Properties predicted by machine learning (not first-principles results):

Within ML-HSE, the (11-20) surface plane of Si2Se3 (R-3c, no. 167) (from the bulk band edges) is found to have an ionisation energy of 6.23 eV. Within ML-r²SCAN with HSE06's shift, amorphous Al67P19Si14 oxide (remark: a learned potential made the glass; this method failed a lab check) is found to have an estimated E_Tauc of 6.37 eV. Within ML-r²SCAN+rVV10 with HSE06 band edges, fluorine on the selenium site in SrSe (strontium selenide) (Fm-3m, no. 225) (under the most favorable growth conditions for the defect) (remark: further charges may be stable) is found to have a formation energy with the Fermi level at midgap of -0.14 eV. amorphous 33.3Nb2O5·66.7HfO2 was studied in ML-r²SCAN+rVV10 (remark: a learned potential made the glass), where its ρ equals 6.61 g cm⁻³. Si5B5SN8O (C2/m, no. 12) was studied in ML-r²SCAN, where its estimated band gap Eg equals 1.44 eV. Within ML-r²SCAN+rVV10, amorphous Zr0.74Al0.18B0.08O1.247N0.416 (remark: a learned potential made the glass) is found to have a ρ of 5.02 g cm⁻³. Within ML-r²SCAN+rVV10 with HSE06 band edges, 1L-MoSe2 in contact with CoSi2(110) (remark: this method failed a lab check) is found to have an electron Schottky barrier of 0.68 eV. The neutral indium vacancy in ordered In3.5Ga1.5Sn (P2/m, no. 10) (In-rich) was studied in ML-r²SCAN, where its defect formation enthalpy ΔHf equals 0.26 eV.